Formula; Functional; Remark; Formation energy [eV atom⁻¹]
a-Nb0.82La0.18Ox; ML-r2SCAN+rVV10; a learned potential made the glass; -3.03
amorphous Al50Hf25Ba15La10 oxynitride with 22% N; ML-r2SCAN+rVV10; a learned potential made the glass; -2.94
amorphous zinc zirconium oxynitride (Zn0.81Zr0.19O0.325N0.577); ML-r2SCAN+rVV10; a learned potential made the glass; -1.08
a-SiH (atomic ratio Si:H = 91:9, mass density 2.167 g cm⁻³); ML-r2SCAN+rVV10; a learned potential made the glass; 0.27
a-Al0.64Se0.14S0.11Te0.11; ML-r2SCAN+rVV10; a learned potential made the glass; -0.42
amorphous tantalum oxynitride (TaON); ML-r2SCAN+rVV10; a learned potential made the glass; -2.14
a-Sc0.64La0.36Ox; ML-r2SCAN+rVV10; a learned potential made the glass; -3.77
amorphous silicon boron oxynitride (Si0.81B0.19O1.339N0.378); ML-r2SCAN+rVV10; a learned potential made the glass; -2.40